Approximate values from a learned model for materials that may not exist (not calculations).

[ML-DFT-HSE06] CaBeS2 in Pmm2: volume = 19 Å^3/atom